# ML estimates

rhombohedral MoSeO (space group R3m), $\mathrm{Cr_{Mo}}$ center
functional: ML-r²SCAN+rVV10 with HSE06 band edges
remark: further charges may be stable
transition level above valence band (0/-1): 0.71 eV

Au(110)/ML BiOI
functional: ML-r²SCAN+rVV10 with HSE06 band edges
remark: this method failed a lab check
electron barrier: -0.40 eV

trigonal MgPaTaO$_{6}$ (space group P312)
functional: ML-DFT-r2SCAN
static dielectric constant: 26.8

ThO$_{2}$(110)–Pb(111) interface
functional: ML-r²SCAN+rVV10
remark: this method failed a lab check
work of separation: 0.62 J/m²

tetragonal AgTlIn$_{2}$S$_{4}$ (space group I-4), $\mathrm{Cu_{i}}$ center, in the growth that favours it most
functional: ML-r²SCAN with HSE06 band edges
remark: further charges may be stable
formation energy with Fermi level in mid gap: 0.78 eV

amorphous P43B34W23 oxide
functional: ML-r²SCAN+rVV10
remark: a learned potential made the glass
density: 3.42 g/cm³

CaTiO3/BiAl0.25Sc0.75O3 interface on La0.5Bi0.5ScO3(001)
functional: an ML model of a dielectric-dependent hybrid + SOC
remark: this method failed a lab check
hole barrier from the first layer into the second: -0.67 eV

monoclinic BiInSeS$_{2}$ (space group P2$_{1}$/m)
functional: ML-r²SCAN+rVV10
remark: without LO-TO splitting
highest zone-center phonon frequency: 299 cm-1

AsS2 (space group C2/m)
functional: ML-DFT-HSE06
electronic permittivity: 10.5

orthorhombic CaNb$_{2}$O$_{4}$ (space group Pbcm), $\mathrm{Cl_{O}}$ center
functional: ML-r²SCAN with HSE06 band edges
remark: further charges may be stable
transition level above valence band (0/-1): 1.03 eV

solid solution of copper in titanium at a temperature of 550 K
functional: ML-DFT-r2SCAN
free energy of segregation to grain boundaries: -0.40 eV

a-ZrO$_{2}$–Ti$_{3}$Cd interface
functional: ML-DFT-r2SCAN
remark: a learned potential made the glass
unrelaxed work of separation: 3.44 J/m²

triclinic C$_{16}$H$_{18}$N$_{2}$ (space group P-1)
functional: ML-r²SCAN+rVV10
hole mass: 6.0 m_e

tetragonal Ta$_{3}$Zn$_{4}$ (space group I4/mmm)
functional: ML-DFT-r2SCAN
estimated band gap: 0.00 eV

rhombohedral Mn$_{2}$ScTaO$_{6}$ (space group R3)
functional: ML-r²SCAN+U
mean electron effective mass: 2.9 m_e

cubic Mn$_{7}$TaN$_{8}$ (space group Fm-3m)
functional: ML-DFT-r2SCAN
mean linear thermal expansion at 300 K: 9.6 ppm/K

monoclinic Zr$_{8}$Ta$_{2}$N$_{3}$ (space group C2/m)
functional: ML-DFT-r2SCAN
phonon-limited resistivity at 300 K: 93 μΩ cm

amorphous Al66Ta34 oxynitride with 24% N
functional: ML-r²SCAN+rVV10
remark: a learned potential made the glass
density: 5.64 g/cm³

tetragonal PtO$_{2}$ (space group P4$_{2}$/mnm), $\mathrm{v_{O}}$ migration, path: the easiest
functional: ML-r²SCAN on a learned potential's paths
migration barrier: 2.47 eV

cubic VN(100)/orthorhombic Ba$_{3}$P$_{4}$(110) interface
functional: ML-r²SCAN+rVV10 with HSE06 band edges
remark: this method failed a lab check
electron barrier: 0.38 eV

Y12TiO20 (space group I23), (110) surface, from the bulk band edges
functional: ML-DFT-r2SCAN
ionization energy: 5.30 eV

ZrC deposited on AlGaN$_{2}$(000-1)
functional: ML-r²SCAN with HSE06 band edges
remark: this method failed a lab check
electron barrier: 1.11 eV

SrO(001)–Cu(001) interface
functional: ML-r²SCAN+rVV10
remark: this method failed a lab check
work of separation: 0.91 J/m²

Na3Li3Am4O9 (space group Cm)
functional: ML-DFT-HSE06
electronic permittivity: 3.96